compound, method, remark, result
amorphous Te50Sb32Ge9Si9, ML-r2SCAN+D3, a learned potential made the glass, predicted electronic gap not counting tail states 1.04 eV
amorphous TiO2/Ta2O5-doped SiO2 (9.2 mol% TiO2 and 2.6 mol% Ta2O5), ML-DFT-r2SCAN, a learned potential made the glass, predicted bandgap with tail states 4.04 eV
amorphous As83Sb17, ML-r2SCAN+D3, a learned potential made the glass, predicted electronic gap not counting tail states 1.22 eV
amorphous Si44La34Sc22 oxynitride with 30% N, ML-DFT-HSE06, a learned potential made the glass, predicted bandgap with tail states 4.15 eV
amorphous Si0.88Ta0.12O1.03N0.69, ML-DFT-r2SCAN, a learned potential made the glass, predicted bandgap with tail states 2.38 eV
amorphous Si0.96Y0.04O1.1N0.59, ML-DFT-HSE06, a learned potential made the glass, predicted bandgap with tail states 4.52 eV
amorphous TiO2-doped GeO2 (6 mol% TiO2), ML-DFT-HSE06, a learned potential made the glass, predicted bandgap with tail states 4.87 eV
amorphous SiO2-La2O3-Ta2O5 (molar ratio 67.5:17.9:14.6), ML-DFT-r2SCAN, a learned potential made the glass, predicted bandgap with tail states 4.17 eV